Within ML-r2SCAN shifted to the HSE06 gap, KNpO<sub>6</sub>Sr in No. 149 is found to have a refractive index at 589 nm (across c) of 2.03.
H<sub>12</sub>K<sub>2</sub>N<sub>6</sub>Ti in No. 167 was studied in ML-r2SCAN shifted to the HSE06 gap, where its refractive index at 589 nm (across c) equals 1.82.
Within ML-r2SCAN shifted to the HSE06 gap, O<sub>13</sub>P<sub>2</sub>SbSn<sub>2</sub>Y in No. 81 is found to have a refractive index at 589 nm (across c) of 1.83.
BaHfN<sub>2</sub> in No. 166 was studied in ML-r2SCAN shifted to the HSE06 gap, where its refractive index at 589 nm (across c) equals 3.34.
Within ML-r2SCAN shifted to the HSE06 gap, O<sub>8</sub>V<sub>2</sub>ZnZr in No. 164 is found to have a refractive index at 589 nm (across c) of 2.10.
CCaFKO<sub>3</sub> in No. 187 was studied in ML-r2SCAN+rVV10 shifted to the HSE06 gap, where its refractive index at 589 nm (across c) equals 1.58.
Within ML-r2SCAN shifted to the HSE06 gap, Hg<sub>3</sub>Nb<sub>2</sub>O<sub>9</sub>Sr in No. 166 is found to have a refractive index at 589 nm (across c) of 2.54.
Ca2VO6 in P42/mnm was studied in ML-r2SCAN+U shifted to the HSE06 gap, where its refractive index at 589 nm (across c) equals 2.16.
Within ML-r2SCAN shifted to the HSE06 gap, F<sub>6</sub>PbSi in No. 148 is found to have a refractive index at 589 nm (across c) of 1.56.
Within ML-r2SCAN+rVV10 shifted to the HSE06 gap, Cs<sub>4</sub>NpO<sub>8</sub>Sc<sub>3</sub> in No. 166 is found to have a refractive index at 589 nm (across c) of 2.31.
HfMgMn<sub>4</sub>Se<sub>7</sub> in No. 115 was studied in ML-r2SCAN+rVV10 shifted to the HSE06 gap, where its refractive index at 589 nm (across c) equals 2.59.
Within ML-r2SCAN shifted to the HSE06 gap, trirutile LiO<sub>6</sub>TaW is found to have a refractive index at 589 nm (across c) of 2.27.